* triclinic TiNa2RbCsO4 (P-1), Ti vacancy (V_Ti): ML-DD-RSH-CAM (remark: further charges may be stable) transition level above valence band (+1/0) 3.2 eV
* monoclinic Mg2BaSe7S2 (C2), S vacancy (V_S): ML-HSE06 hybrid DFT (remark: further charges may be stable) transition level above valence band (+1/0) 0.3 eV
* trigonal AmAlTeO6 (P-31c), Am on the O site (Am_O): ML-r2SCAN with HSE06 band edges (remark: further charges may be stable) transition level above valence band (+1/0) 2.3 eV
* rhombohedral cesium yttrium telluride (CsYTe2) (R-3m), Cs self-interstitial (Cs_i): ML-DD-RSH-CAM (remark: further charges may be stable) transition level above valence band (+1/0) 2.3 eV
* YNbO4 (C2/c), Ni on Nb's site: ML-HSE06 hybrid DFT (remark: further charges may be stable) transition level above valence band (+1/0) 0.9 eV
* Sr3Sc2S6 (I4/mmm), Ba on Sc's site: ML-HSE06 hybrid DFT (remark: further charges may be stable) transition level above valence band (+1/0) 0.4 eV
* cubic ordered In0.75Al0.25P (P-43m), Sn-for-In substitution (Sn_In): ML-r2SCAN with HSE06 band edges (remark: further charges may be stable) transition level above valence band (+1/0) 2.0 eV
* rhombohedral bismuth aluminum oxide (BiAlO3) (R3c), Si-for-Al substitution (Si_Al): ML-HSE06 hybrid DFT (remark: further charges may be stable) transition level above valence band (+1/0) 4.1 eV
* ScP (F-43m), Zr on Sc's site: ML-r2SCAN+rVV10 with HSE06 band edges (remark: further charges may be stable) transition level above valence band (+1/0) 2.1 eV
* cubic calcium magnesium sulfide (CaMgS2) (Fd-3m), S on the Ca site (S_Ca): ML-HSE06 hybrid DFT (remark: further charges may be stable) transition level above valence band (+1/0) 0.9 eV
* rhombohedral indium sulfide (In2S3) (R-3c), vanadium-for-In substitution: ML-r2SCAN with HSE06 band edges (remark: further charges may be stable) transition level above valence band (+1/0) 0.7 eV
* RbPd2S3 (R-3m), interstitial Rb: ML-DD-RSH-CAM (remark: further charges may be stable) transition level above valence band (+1/0) 1.9 eV
* MgGeP2 (I-42d), P vacancy: ML-DD-RSH-CAM (remark: further charges may be stable) transition level above valence band (+1/0) 0.8 eV
* monoclinic lead titanium oxide (Pb2Ti3O8) (C2/m), H interstitial (H_i): ML-HSE06 hybrid DFT (remark: further charges may be stable) transition level above valence band (+1/0) 2.4 eV
* tetragonal silver cobalt potassium sulfide (AgCo2KS4) (I-42m), vanadium-for-Co substitution: ML-HSE06 hybrid DFT (remark: further charges may be stable) transition level above valence band (+1/0) 0.7 eV
* orthorhombic magnesium gallium fluoride (MgGaF5) (C2221), Te-for-F substitution (Te_F): ML-r2SCAN with HSE06 band edges (remark: further charges may be stable) transition level above valence band (+1/0) 4.2 eV
* MgSO4 (I41/amd), F on S's site: ML-r2SCAN with HSE06 band edges (remark: further charges may be stable) transition level above valence band (+1/0) 2.4 eV
* OsIn2Ga (P42/mnm), Se on In's site: ML-HSE06 hybrid DFT (remark: further charges may be stable) transition level above valence band (+1/0) 0.8 eV
* monoclinic beryllium thorium nitride (BeThN2) (P21), N vacancy (V_N): ML-DD-RSH-CAM (remark: further charges may be stable) transition level above valence band (+1/0) 2.9 eV
* rhombohedral barium gold indium oxide (Ba3Au3InO6) (R-3m), In on the O site (In_O): ML-HSE06 hybrid DFT (remark: further charges may be stable) transition level above valence band (+1/0) 1.6 eV
* BaPdSO6 (P312), Pd on S's site: ML-HSE06 hybrid DFT (remark: further charges may be stable) transition level above valence band (+1/0) 0.4 eV
* t-ZrO2, F-for-O substitution (F_O): ML-r2SCAN with HSE06 band edges (remark: further charges may be stable) transition level above valence band (+1/0) 5.3 eV
* orthorhombic Cs2UO9P2 (Pmmn), Ba-for-Cs substitution (Ba_Cs): ML-r2SCAN with HSE06 band edges (remark: further charges may be stable) transition level above valence band (+1/0) 3.1 eV
* tetragonal ThOSe (P4/nmm), Se vacancy (V_Se): ML-HSE06 hybrid DFT (remark: further charges may be stable) transition level above valence band (+1/0) 1.6 eV